Machine-learning estimates (not first-principles results).

Formula & Functional & Remark & EWF [eV] \\
\hline
crystalline CuIr on top of a-Al$_{2}$O$_{3}$, with 2 interfacial O atoms per nm² & ML-r2SCAN & a learned potential made the glass; this method failed a lab check & 5.5 \\
Ni$_{3}$Pt on top of a-HfO$_{2}$, with 4.5 interfacial O atoms per nm² & ML-r2SCAN & a learned potential made the glass; this method failed a lab check & 5.4 \\
AgNb on top of a-HfSiO$_{4}$, with 7 interfacial O atoms per nm² & ML-r2SCAN & a learned potential made the glass; this method failed a lab check & 4.9 \\
crystalline TaZrC$_{2}$ on top of a-Al$_{2}$O$_{3}$ & ML-r2SCAN & a learned potential made the glass; this method failed a lab check & 3.8 \\
crystalline Ni3Ru on amorphous ZrO2 & ML-r2SCAN & a learned potential made the glass; this method failed a lab check & 4.5 \\
Sc$_{3}$W on top of a-ZrO$_{2}$ & ML-r2SCAN & a learned potential made the glass; this method failed a lab check & 3.6 \\
PbSn on amorphous Al2O3 with 4.5 O/nm² between them & ML-r2SCAN & a learned potential made the glass; this method failed a lab check & 4.8 \\
crystalline RhW on amorphous ZrO2 with 7 O/nm² between them & ML-r2SCAN & a learned potential made the glass; this method failed a lab check & 5.0 \\
crystalline W3VC4 on amorphous Al2O3 & ML-r2SCAN & a learned potential made the glass; this method failed a lab check & 4.2 \\
largely disordered CdPt on top of a-HfO$_{2}$ & ML-r2SCAN & a learned potential made the glass; this method failed a lab check & 4.5 \\
crystalline TiAlC$_{2}$ on top of a-SiO$_{2}$ & ML-r2SCAN & a learned potential made the glass; this method failed a lab check & 3.7 \\
SnBa on top of a-Al$_{2}$O$_{3}$, with 7 interfacial O atoms per nm² & ML-r2SCAN & a learned potential made the glass; this method failed a lab check & 3.7 \\